Estimates for ideal, clean interfaces

{"compound": "Ta2AlC (0001)/YCu5 (11-21) junction", "method": "ML-estimated r2SCAN+rVV10", "work of separation [J/m2]": 4.14}
{"compound": "Zr3Ge (100)/CrB4 (101) junction", "method": "ML-estimated r2SCAN+rVV10", "work of separation [J/m2]": 3.83}
{"compound": "Fm-3m Au(110) on R3m InSe(0001)", "method": "ML-estimated r2SCAN+rVV10", "remark": "this method failed a lab check: work of separation", "work of separation [J/m2]": 0.64}
{"compound": "Pm-3m TaIr3(100) on P-3m1 SrZn2As2(10-11)", "method": "ML-estimated r2SCAN+rVV10", "remark": "this method failed a lab check: work of separation", "work of separation [J/m2]": 2.43}
{"compound": "ScF3 (100)/RbN3 (112) junction", "method": "ML-estimated r2SCAN+rVV10", "work of separation [J/m2]": 0.82}
{"compound": "NaHF2 (01-12)/CuAlTe2 (110) junction", "method": "ML-estimated r2SCAN+rVV10", "work of separation [J/m2]": 0.4}
{"compound": "Ti6Ge5 (010)/AsS2 (100) junction", "method": "ML-estimated r2SCAN+rVV10", "remark": "this method failed a lab check: work of separation", "work of separation [J/m2]": 3}
{"compound": "TaC (100)/MgSe2 (110) junction", "method": "ML-estimated r2SCAN+rVV10", "remark": "this method failed a lab check: work of separation", "work of separation [J/m2]": 0.94}
{"compound": "Cmcm ZrSi2(001) on Fm-3m PaN(100)", "method": "ML-estimated r2SCAN+rVV10", "work of separation [J/m2]": 2.27}
{"compound": "P-62m TaN(11-20) on C2/m Ga2O3(100)", "method": "ML-estimated r2SCAN+rVV10", "remark": "this method failed a lab check: work of separation", "work of separation [J/m2]": 1.42}
{"compound": "K2O (111)/CuPN2 (100) junction", "method": "ML-estimated r2SCAN+rVV10", "work of separation [J/m2]": 1.56}
{"compound": "Mg (0001) coating on Al2O3 (01−12) (corundum type)", "method": "ML-estimated r2SCAN+rVV10", "remark": "this method failed a lab check: a work of adhesion's change between two substrates", "work of separation [J/m2]": 0.91}
{"compound": "PtGe (011)/WB2 (0001) junction", "method": "ML-estimated r2SCAN+rVV10", "work of separation [J/m2]": 3.6}
{"compound": "SrAg5 (0001)/BaAgSb (0001) junction", "method": "ML-estimated r2SCAN+rVV10", "remark": "this method failed a lab check: work of separation", "work of separation [J/m2]": 0.66}
{"compound": "Pd (001) coating on berlinite-type GaPO4 (01−12)", "method": "ML-estimated r2SCAN+rVV10", "remark": "this method failed a lab check: a work of adhesion's change between two substrates", "work of separation [J/m2]": 0.98}
{"compound": "LaRu2 (110)/LaCu2 (0001) junction", "method": "ML-estimated r2SCAN+rVV10", "work of separation [J/m2]": 3.36}
{"compound": "In (001)/GaF3 (10-14) junction", "method": "ML-estimated r2SCAN+rVV10", "remark": "this method failed a lab check: work of separation", "work of separation [J/m2]": 0.51}
{"compound": "HfB12 (110)/Ba3SnO (110) junction", "method": "ML-estimated r2SCAN+rVV10", "work of separation [J/m2]": 2.07}
{"compound": "ThGe (100)/AlSb (100) junction", "method": "ML-estimated r2SCAN+rVV10", "remark": "this method failed a lab check: work of separation", "work of separation [J/m2]": 1.46}
{"compound": "Al (001) coating on V-terminated aluminium diboride-type VB2 (0001)", "method": "ML-estimated r2SCAN+rVV10", "remark": "this method has passed no lab check, and failed one on pairs that react", "work of separation [J/m2]": 4.35}
{"compound": "Bi2O2Se (101)/PtS (110) junction", "method": "ML-estimated r2SCAN+rVV10", "work of separation [J/m2]": 1.19}
{"compound": "ErAs (100)/NbB2 (0001) junction", "method": "ML-estimated r2SCAN+rVV10", "work of separation [J/m2]": 2.79}
{"compound": "Cmcm ZrSi(001) on P6/mmm ScB2(11-20)", "method": "ML-estimated r2SCAN+rVV10", "work of separation [J/m2]": 3.21}
{"compound": "P63/mmc LiO(10-10) on P4/nmm LaCuOSe(100)", "method": "ML-estimated r2SCAN+rVV10", "work of separation [J/m2]": 0.62}
{"compound": "Na2S (111)/tetragonal BaTiO3 (210) junction", "method": "ML-estimated r2SCAN+rVV10", "work of separation [J/m2]": 0.9}
{"compound": "As (0001)/Rb2Se (111) junction", "method": "ML-estimated r2SCAN+rVV10", "remark": "this method failed a lab check: work of separation", "work of separation [J/m2]": 0.22}
{"compound": "NaScO2 (10-14)/KH (100) junction", "method": "ML-estimated r2SCAN+rVV10", "work of separation [J/m2]": 0.39}
{"compound": "I4/mmm Pa(110) on P63/mmc MnSb(10-10)", "method": "ML-estimated r2SCAN+rVV10", "work of separation [J/m2]": 2.72}
{"compound": "K (100)/Ir4Si5 (001) junction", "method": "ML-estimated r2SCAN+rVV10", "work of separation [J/m2]": 1.29}
{"compound": "ScGe (001)/TiH2 (101) junction", "method": "ML-estimated r2SCAN+rVV10", "work of separation [J/m2]": 1.77}
{"compound": "hexagonal Co (0001)/HgPo (100) junction", "method": "ML-estimated r2SCAN+rVV10", "work of separation [J/m2]": 2.07}
{"compound": "Zn (0001) coating on B-terminated aluminium diboride-type ScB2 (0001)", "method": "ML-estimated r2SCAN+rVV10", "remark": "this method has passed no lab check, and failed one on pairs that react", "work of separation [J/m2]": 2.42}